Machine-learning estimates, not calculations

* C-type yttria, tantalum-on-yttrium substitution neighboring a zinc-on-yttrium substitution (Ta<sub>Y</sub>–Zn<sub>Y</sub>): ML-estimated HSE06 hybrid DFT (remark: shallow levels aren't counted) (1+/0) charge transition level above the VBM 4.68 eV
* zinc-blende ZnS, arsenic-on-sulfur substitution neighboring a phosphorus-on-sulfur substitution (As<sub>S</sub>–P<sub>S</sub>): estimated HSE06 hybrid DFT (remark: shallow levels aren't counted) (2+/1+) charge transition level above the VBM 0.27 eV
* α-quartz silicon dioxide (P3<sub>2</sub>21), calcium-on-silicon substitution neighboring a rhenium-on-silicon substitution (Ca<sub>Si</sub>–Re<sub>Si</sub>): ML-predicted HSE06 hybrid DFT (remark: shallow levels aren't counted) (1+/0) charge transition level above the VBM 2.16 eV
* beta-silicon nitride, carbon-on-nitrogen substitution neighboring a carbon-on-silicon substitution (C<sub>N</sub>–C<sub>Si</sub>): estimated HSE06 hybrid DFT (remark: shallow levels aren't counted) (3+/2+) charge transition level above the VBM 0.05 eV
* 2H-molybdenum disulphide (P6<sub>3</sub>/mmc), lithium-on-molybdenum substitution neighboring oxygen in an interstitial position (Li<sub>Mo</sub>–O<sub>i</sub>): ML-predicted HSE06 hybrid DFT (remark: shallow levels aren't counted) (2-/3-) charge transition level above the VBM 1.25 eV
* bixbyite indium(III) oxide, lithium-on-indium substitution neighboring a tin-on-indium substitution (Li<sub>In</sub>–Sn<sub>In</sub>): estimated HSE06 hybrid DFT (remark: shallow levels aren't counted) (0/1-) charge transition level above the VBM 0.93 eV
* h-boron nitride, beryllium-on-boron substitution neighboring a silicon-on-nitrogen substitution (Be<sub>B</sub>–Si<sub>N</sub>): ML-predicted HSE06 hybrid DFT (remark: shallow levels aren't counted) (1-/2-) charge transition level above the VBM 4.04 eV
* 4H-silicon carbide, beryllium-on-silicon substitution neighboring a selenium-on-silicon substitution (Be<sub>Si</sub>–Se<sub>Si</sub>): ML-predicted HSE06 hybrid DFT association energy (Be<sub>Si</sub>′′ + Se<sub>Si</sub><sup>••</sup> → (Be<sub>Si</sub>-Se<sub>Si</sub>)<sup>×</sup>, isolated defects minus complex) 2.04 eV
* monoclinic hafnia (P2<sub>1</sub>/c), interstitial gold diffusion, monoclinic, charge state +1: ML-predicted r2SCAN meta-GGA migration barrier 2.51 eV
* m-zirconium dioxide, chlorine-on-oxygen substitution neighboring a hafnium-on-zirconium substitution (Cl<sub>O</sub>–Hf<sub>Zr</sub>): ML-HSE06 hybrid DFT association energy (Cl<sub>O</sub><sup>•••</sup> + Hf<sub>Zr</sub><sup>×</sup> → (Cl<sub>O</sub>-Hf<sub>Zr</sub>)<sup>•••</sup>, isolated defects minus complex) -0.04 eV
* sinoite (disilicon dinitride oxide), gallium-on-silicon substitution neighboring fluorine in an interstitial position (Ga<sub>Si</sub>–F<sub>i</sub>): surrogate HSE06 hybrid DFT (remark: shallow levels aren't counted) (1+/0) charge transition level above the VBM 0.06 eV
* cubic zinc telluride (F-43m), interstitial sulfur diffusion, zinc-blende, charge state 0: ML-predicted r2SCAN meta-GGA migration barrier 0.61 eV
* sapphire (aluminum oxide), silicon-on-aluminum substitution neighboring a silicon-on-aluminum substitution (Si<sub>Al</sub>–Si<sub>Al</sub>): estimated HSE06 hybrid DFT (remark: shallow levels aren't counted) (2+/0) charge transition level above the VBM 6.29 eV
* alpha-calcium fluoride, lanthanum-on-calcium substitution neighboring a lutetium-on-calcium substitution (La<sub>Ca</sub>–Lu<sub>Ca</sub>): surrogate HSE06 hybrid DFT association energy (La<sub>Ca</sub><sup>•</sup> + Lu<sub>Ca</sub>′ → (La<sub>Ca</sub>-Lu<sub>Ca</sub>)<sup>×</sup>, isolated defects minus complex) 0.84 eV
* zinc-blende cadmium telluride (F-43m), silver-on-cadmium substitution neighboring a silver-on-cadmium substitution (Ag<sub>Cd</sub>–Ag<sub>Cd</sub>): surrogate HSE06 hybrid DFT association energy (Ag<sub>Cd</sub>′ + Ag<sub>Cd</sub><sup>×</sup> → (Ag<sub>Cd</sub>-Ag<sub>Cd</sub>)′, isolated defects minus complex) 0.09 eV
* monoclinic HZO (Pc), beryllium-on-zirconium substitution neighboring cobalt in an interstitial position (Be<sub>Zr</sub>–Co<sub>i</sub>), ordered mixed crystal: surrogate HSE06 hybrid DFT (remark: shallow levels aren't counted) (0/1-) charge transition level above the VBM 3.41 eV